ML-DFT (r2SCAN) predicts that the amorphous SiO2/HfO2 interface with 3.6×10¹⁴ cations per cm² (50% Ac, 50% Y) added as an oxide layer (remark: a learned potential made the glass; this method failed a lab check; the HfO2 is largely crystalline) has a threshold voltage shift ΔVth of -0.52 V.
ML-DFT (r2SCAN) predicts that amorphous SiO2/HfO2 with a mixed-oxide dipole layer (50% Cs, 50% Pm) (remark: a learned potential made the glass; this method failed a lab check; the HfO2 is largely crystalline) has a threshold voltage shift ΔVth of -1.25 V.
ML-DFT (r2SCAN) predicts that amorphous SiO2/HfO2 with an oxide layer of 75% W and 25% Hg (remark: a learned potential made the glass; this method failed a lab check; the HfO2 is largely crystalline) has a threshold voltage shift ΔVth of -0.54 V.
ML-DFT (r2SCAN) gives amorphous SiO2/HfO2 with a mixed-oxide dipole layer (50% Ac, 50% Nb) (remark: a learned potential made the glass; this method failed a lab check; the HfO2 is largely crystalline) a threshold voltage shift ΔVth of -0.39 V.
ML-DFT (r2SCAN) gives amorphous SiO2/HfO2 with a mixed-oxide dipole layer (75% Eu, 25% P) (remark: a learned potential made the glass; this method failed a lab check; the HfO2 is largely crystalline) a threshold voltage shift ΔVth of -0.42 V.
ML-DFT (r2SCAN) predicts that the amorphous SiO2/HfO2 interface with 10.9×10¹⁴ cations per cm² (50% Ge, 50% Zr) added as an oxide layer (remark: a learned potential made the glass; this method failed a lab check; the HfO2 is largely crystalline) has a threshold voltage shift ΔVth of -0.08 V.
ML-DFT (r2SCAN) predicts that amorphous SiO2/HfO2 with a mixed-oxide dipole layer (75% Ge, 25% Sm) (remark: a learned potential made the glass; this method failed a lab check; the HfO2 is largely crystalline) has a threshold voltage shift ΔVth of -0.17 V.
ML-DFT (r2SCAN) gives amorphous SiO2/HfO2 with an oxide layer of 75% Bi and 25% Ge (remark: a learned potential made the glass; this method failed a lab check; the HfO2 is largely crystalline) a threshold voltage shift ΔVth of -0.62 V.